Estimates for ideal, clean interfaces

compound & method & remark & ideal work of separation [J m-2] \\
\hline
NiF2(100) with an Ag(111) overlayer & ML-r2SCAN+rVV10 & this method failed a lab check: work of separation & 0.55 \\
Ta5Si3(101) with a Zr3AlN(001) overlayer & ML-r2SCAN+rVV10 & - & 4.14 \\
Ce(111) on NiSi(111) (MnP structure) & ML-r2SCAN+rVV10 & this method has passed no lab check, and failed one on pairs that react & 3.21 \\
Ag2SiO3(001) with a Na2Se(110) overlayer & ML-r2SCAN+rVV10 & - & 1.35 \\
MoB2(10-11) with a Re(0001) overlayer & ML-r2SCAN+rVV10 & - & 5.22 \\
OsAl2(001) with a BaGeF6(11-20) overlayer & ML-r2SCAN+rVV10 & - & 0.63 \\
Al(111) bonded to Sr-ended SrZrO3(010) & ML-r2SCAN+rVV10 & this method failed a lab check: a work of adhesion's change between two substrates & 1.11 \\
P6/mmm Li3N(10-10) on I4/mmm Tb2O2Te(102) & ML-r2SCAN+rVV10 & - & 1.26 \\